Estimated by a model fitted to DFT

formula & symmetry & system & theory & migration barrier [eV] \\
\hline
CdTe & - & N$_\text{i}$ migration, singly negative & ML-estimated r2SCAN & 0.93 \\
Al$_{2}$O$_{3}$ & #167 & Nb$_\text{i}$ migration, corundum, net charge +5 & ML-estimated r2SCAN & 4.72 \\
AlAs & - & Mo$_\text{i}$ migration, net charge 0 & ML-predicted r2SCAN & 1.47 \\
ZnO & - & vacancy-assisted diffusion of substitutional Nb on Zn sites, singly negative & ML-r2SCAN & 1.55 \\
ZrSiO$_{4}$ & #141 & Pt$_\text{i}$ migration, zircon-type, singly positive & surrogate HSE06 & 0.76 \\
ZrO$_{2}$ & #137 & Au$_\text{i}$ migration, tetragonal, singly negative & surrogate r2SCAN & 1.33 \\
GaSb & - & vacancy-assisted diffusion of substitutional Li on Ga sites, singly positive & estimated HSE06 & 1.26 \\
GeO$_{2}$ & #136 & Cr$_\text{i}$ migration, rutile, singly positive & surrogate r2SCAN & 0.47 \\
YOF & #166 & I$_\text{i}$ migration, rhombohedral, singly negative & surrogate HSE06 & 1.22 \\
GaP & - & Sn$_\text{i}$ migration, singly positive & ML-r2SCAN & 1.09 \\
AlN & - & vacancy-assisted diffusion of substitutional Ga on N sites, singly negative & ML-HSE06 & 4.78 \\
SiC & P63mc & He migration by the interstitial mechanism, 4H, charge +2 & ML-predicted r2SCAN & 1.96 \\
GaAs & - & Co$_\text{i}$ migration, triply positive & ML-predicted HSE06 & 1.06 \\
TiN & - & vacancy-assisted diffusion of substitutional Ta on N sites & estimated r2SCAN & 4.02 \\
Sc$_{2}$O$_{3}$ & #206 & Se$_\text{i}$ migration, bixbyite, net charge 0 & surrogate r2SCAN & 1.37 \\
BN & #194 & Co$_\text{i}$ migration, hexagonal, singly negative & ML-predicted r2SCAN & 0.18 \\